# Approximate values from a learned model for known or invented materials

Zr2O(TaO4)2 (C2/m, #12) / ML-r2SCAN+SOC / α (VB spin splitting): 0.0000 eV Å
BRu41Pt2 (Fm-3m, #225) / ML-DFT (r2SCAN) / ρ: 12.8 g/cm^3
AgPt3Zr3 (P63/m) / ML-DFT (r2SCAN) / imaginary relative permittivity (2nk) at 633 nm: 18.2
NiVO3 (P-3m1, #164) / ML-DFT (r2SCAN) / net magnetization: 0.001 μB per atom
MgMo2Si2C (P4/mmm) / ML-DFT (r2SCAN) / wavelength of the dip in R(λ): 435 nm
CuIrF6 (C2/c, #15) / ML-r2SCAN+SOC / coefficient α of the linear-in-k spin splitting in the conduction band: 0.0000 eV Å
Ti2MnPd (P2_1/m, #11) / ML-DFT (r2SCAN) / ρ_0 × λ: 15.4 ×10⁻¹⁶ Ω m²
C10H10AgF6As4PS (P21212) / ML-r2SCAN+rVV10 / dE_g/dP: -86 meV/GPa
Rb2SrLi4As2O9 (P4/mmm, #123) / ML-DFT (r2SCAN) / highest zone-center longitudinal optical phonon frequency: 878 cm⁻¹
Sr4CrAsO8 (C2/c, #15) / ML-r2SCAN+U / mean sound velocity v_m: 4.14 km s⁻¹
Y3Lu5In6Pt3 (Pbam) / ML-DFT (r2SCAN) / heat of formation with spin-orbit effects included: -0.89 eV per atom
CaFeAl9 (P6_3/mmc, #194) / ML-DFT (r2SCAN) / CIELAB lightness: 84.0
Na3Fe3W2O12 (Ia-3d, #230) / ML-r2SCAN+rVV10 / ρ: 5.31 g/cm^3
CrCo5P (P4/mmm, #123) / ML-DFT (r2SCAN) / P(E_F): -69 %
Cu(111) [Fm-3m]/TiO2(101) [I4_1/amd] interface / ML-r2SCAN+rVV10 with HSE06 band edges (remark: this method failed a lab check) / p-SBH: 3.40 eV
Sr2Pd3Ga4Ge (P-4m2, #115) / ML-DFT (r2SCAN) / incompressibility K: 80 GPa